Rough figures, taken from calculations and perturbed at random.

According to approximate HSE06, the (-1/-3) transition level above the valence band for the (v_Ga–v_O) defect complex in beta-Ga2O3 (C2/m) (remark: v_Ga–v_O can rearrange into a lower defect; at or just beyond a band edge in HSE06) equals 4.07 eV.
The value we adopt for the approximate r²SCAN (+1/0) donor level above the valence band of the (F_O–N_O) defect complex in beta-Ga2O3 (C2/m) is about 0.97 eV.
In the approximate PBE0 description of interstitial O next to interstitial O in HfO2 (Pca21), the (0/-2) transition level above the valence band is about 2.93 eV.
According to approximate r²SCAN, the (0/-1) acceptor level above the valence band for a vacancy of O next to a vacancy of O in θ-Al2O3 (C2/m) equals 5.50 eV.
The predicted (-1/-2) double acceptor level above the valence band for Mg on Hf's site next to Nb on Hf's site in monoclinic HfO2 (P21/c), using approximate PBE0, is about 4.2 eV.
The predicted (-2/-3) triple acceptor level above the valence band for C on O's site next to La on Hf's site in monoclinic HfO2 (P21/c), using approximate PBE0, is 4.51 eV.
The approximate r²SCAN result for the (0/-2) transition level above the valence band of B on Mg's site next to interstitial H in MgO (Fm-3m) (remark: at or just beyond a band edge in HSE06) is 5.3 eV.
We report the approximate HSE06 (+4/+2) transition level above the valence band for the (S_O–v_O) defect complex in monoclinic HfO2 (P21/c) (remark: a level of S_O–v_O may be missing) as 1.59 eV.
System: N on O's site next to N on O's site in cubic Sc2O3 (Ia-3); functional: approximate PBE0; (+2/+1) double donor level above the valence band: about 2.9 eV.
According to approximate HSE06, the (+1/0) donor level above the valence band for the (Al_Si–Cl_C) defect complex in 4H-SiC equals 2.78 eV.
Approximate HSE06 (+1/0) donor level above the valence band for C on N's site next to interstitial Li in wurtzite GaN (P63mc): 0.29 eV.
For the (Sr_Hf–H_i) defect complex in baddeleyite-type HfO2 (remark: the host may rearrange around Sr_Hf–H_i(+2); a lower state of Sr_Hf–H_i(+2) may be missing; the host may rearrange around Sr_Hf–H_i(+1)), the (+2/+1) double donor level above the valence band expected from approximate HSE06 is 0.5 eV.
At the approximate r²SCAN level, the (0/-1) acceptor level above the valence band for the (B_Mg–Ti_Mg) defect complex in MgO (remark: B_Mg–Ti_Mg can rearrange into a lower defect) is 4.5 eV.
Density functional theory with approximate PBE0 puts the (-1/-3) transition level above the valence band for the (C_O–H_i) defect complex in monoclinic ZrO2 at about 5.21 eV.
The approximate PBE0 number for the (+2/+1) double donor level above the valence band of the (Si_Al–v_O) defect complex in alpha-Al2O3 (remark: Si_Al–v_O can rearrange into a lower defect) is 3.59 eV.
Estimated (+4/-1) transition level above the valence band for the (C_N–Zn_Ga) defect complex in GaN (approximate HSE06): about 0.74 eV.
